ScBiTa₂O₈ [Pma2] / ML-DFT-r2SCAN / crystal binding energy relative to isolated atoms: 6.68 eV atom⁻¹
Ag₅(AlF₄)₂F₄ [P1̄] / ML-DFT-HSE06 / refractive index anisotropy (Δn): 0.212
FeTa₇O₁₉ [P6̄c2], Ti on the Ta site, optimal growth conditions for forming the defect / ML-r2SCAN with HSE06 band edges (remark: further charges may be stable) / charge-state +2 formation energy (EF at the VB maximum): -0.08 eV
SrLaAu₁₀ [Pmmm] / ML-DFT-r2SCAN / intensity reflection coefficient at 450 nm: 42.5 %